Estimates for ideal, clean interfaces

surrogate r2SCAN+rVV10 predicts that Pnnm Pd2B(010) on top of Fm-3m LaTe(100) has an interface separation energy of 2.1 J m-2.
surrogate r2SCAN+rVV10 predicts that Imm2 Cu2GeTe3(010) on Pm-3m YbIn(110) has an interface separation energy of 1.34 J m-2.
surrogate r2SCAN+rVV10 gives R-3m Ti8C5(01-12) on top of Fm-3m NbN(100) an interface separation energy of 4.51 J m-2.
surrogate r2SCAN+rVV10 predicts that Pnnm CuSe2(010) on top of P63/mmc Os(10-11) has an interface separation energy of 2.82 J m-2.
surrogate r2SCAN+rVV10 predicts that I41md TaAs(103) on I222 Ag2BaSnS4(010) (remark: this method failed a lab check: work of separation) has an interface separation energy of 0.79 J m-2.
surrogate r2SCAN+rVV10 gives Im-3m Mo(111) on top of P63/mmc CuS(0001) an interface separation energy of 3.31 J m-2.
surrogate r2SCAN+rVV10 predicts that Cmcm ZrSi(001) on top of Fm-3m Ir2P(111) has an interface separation energy of 3.93 J m-2.
surrogate r2SCAN+rVV10 predicts that Pm-3m LaSn3(111) on top of R-3m B6P(01-12) (remark: this method failed a lab check: work of separation) has an interface separation energy of 2.01 J m-2.
surrogate r2SCAN+rVV10 gives Fm-3m Au(110) on top of P63/mmc Tc(10-10) an interface separation energy of 3.27 J m-2.
surrogate r2SCAN+rVV10 predicts that Im-3m Ta(100) on top of P63/mmc AuSn(10-10) has an interface separation energy of 3.2 J m-2.
surrogate r2SCAN+rVV10 gives Pm-3m Ti3AlC(111) on Pm-3m LaPd3(111) an interface separation energy of 3.33 J m-2.
surrogate r2SCAN+rVV10 predicts that P6/mmm YSi2(10-11) on top of Immm RbO(011) (remark: this method failed a lab check: work of separation) has an interface separation energy of 0.39 J m-2.
surrogate r2SCAN+rVV10 predicts that P63/mmc MnBi(10-10) on top of P63/mmc Na3As(0001) (remark: this method failed a lab check: work of separation) has an interface separation energy of 0.52 J m-2.
surrogate r2SCAN+rVV10 gives Immm V3B4(112) on top of Pmmn Cu3Al(021) an interface separation energy of 3.15 J m-2.
surrogate r2SCAN+rVV10 gives Fm-3m ThO2(111) on Cmcm DyCl3(021) an interface separation energy of 0.5 J m-2.
surrogate r2SCAN+rVV10 predicts that Cmcm YSi(111) on top of C2/m ZnV2O6(10-1) (remark: this method failed a lab check: work of separation) has an interface separation energy of 2.01 J m-2.
surrogate r2SCAN+rVV10 gives Fm-3m ZrB12(111) on Pm-3m TbHg(111) an interface separation energy of 3.97 J m-2.
surrogate r2SCAN+rVV10 gives I41/amd Sn(101) on top of I-42d CuGaSe2(103) (remark: this method failed a lab check: work of separation) an interface separation energy of 0.95 J m-2.
surrogate r2SCAN+rVV10 gives Pm-3m MgAu(110) on Pm-3m ThTe(100) an interface separation energy of 2.48 J m-2.
surrogate r2SCAN+rVV10 gives Fm-3m PaN(100) on top of Ia-3 AgSbF6(100) (remark: this method failed a lab check: work of separation) an interface separation energy of 5.58 J m-2.
surrogate r2SCAN+rVV10 gives I41/amd YSi2(001) on Fm-3m NbC(100) an interface separation energy of 1.45 J m-2.
surrogate r2SCAN+rVV10 gives Fm-3m Rh(111) on top of F-43m AlAs(111)A (remark: this method failed a lab check: work of separation) an interface separation energy of 2.71 J m-2.
surrogate r2SCAN+rVV10 predicts that Fm-3m CaO(100) on top of R-3c GaF3(10-14) has an interface separation energy of 0.7 J m-2.
surrogate r2SCAN+rVV10 predicts that Cmcm ZrSi(001) on top of Pmc21 AlInN2(100) [wurtzite (11-20)] (remark: this method failed a lab check: work of separation) has an interface separation energy of 2.32 J m-2.